a-Si0.9Mg0.1O1.5N0.27 by an ML model of a learned potential => density 2.42 g/cm³
amorphous Si91Al9 oxynitride with 37% N by an ML model of a learned potential => density 2.62 g/cm³